crystal	symmetry	functional	mean electron mass [m_e]
Ga₃H₄InS₈	Pm, #6	ML-HSE06 with spin-orbit coupling where it matters	0.38
Ni₁₇O₃₂P₆	P2/m, #10	ML-r2SCAN+U	8.2
Ra2Zn3F10	C2/m	ML-r²SCAN	0.47
CaO₆RhSr₂	P2₁/c, #14	ML-r²SCAN	1.70
Cs₂LaO₁₅Ta₅	P4/mbm, #127	ML-r²SCAN	0.81
KC₂N₂H₄In	C2/c, #15	ML-r2SCAN+rVV10	0.86
Mn₂O₈P₂Zn	P1̄, #2	ML-r2SCAN+U	0.50
InSSeY	P6̄m2, #187	ML-r2SCAN+rVV10	0.64
Br₈Cl₄HgPdYb₂	C2/m, #12	ML-r2SCAN+rVV10	19.8
Br₄CsKMn	P2₁/m, #11	ML-r2SCAN+U+rVV10	0.43
BiGaTe	Pm, #6	ML-r2SCAN+rVV10	0.28
BaCaLuO2F3	Pc	ML-r2SCAN+rVV10	0.57
Na2In2GeSe6	Cc	ML-r2SCAN+rVV10	0.33
K4Rb8Zn6SeO15	P-1	ML-r²SCAN	0.50
AsCl₂Cs₂P₄	I4/mmm, #139	ML-r2SCAN, without spin-orbit coupling, over all directions	0.89
As₆Ba₃Si₄	P2₁/m, #11	ML-r²SCAN	0.46
CrO₄₈Ti₂₃	Pmmm, #47	ML-r2SCAN+U	6.0
Nb₂O₈PuRb₃	P3̄m1, #164	ML-r²SCAN	7.7
Hf₅MgMoO₂₈Sn₇	Fmm2, #42	ML-r2SCAN+rVV10	1.61
CaFKNb₂O₆	Immm, #71	ML-r²SCAN	0.67
FeO₉S₃	Cc, #9	ML-r2SCAN+U	11.5
As₂O₆V	P1, #1	ML-r2SCAN+U	6.0
SrLaY3Ge3O13	P63	ML-r²SCAN	0.51
AgBaLuTe₃	Cmcm, #63	ML-r2SCAN+rVV10	0.50
Ca₅GeSb₂	Pnma, #62	ML-r2SCAN+rVV10	0.76
C₁₃H₉AgCl₃N	P1̄, #2	ML-r2SCAN+rVV10	4.6
Cl₂Cs₂I₄Pt	I4/mmm, #139	ML-r2SCAN+rVV10	0.42
K3Tl(PO4)2	P-3m1	ML-r2SCAN+U	0.75
AgCs₄CuSb₂	C2/m, #12	ML-r2SCAN+rVV10	0.44
KU2O6	Imma	ML-r2SCAN+U	17.1
ClIInTl	R3m, #160	ML-r2SCAN+rVV10	0.43
C₁₂H₁₀MnN₂O₆	C2/c, #15	ML-r2SCAN+rVV10	6.0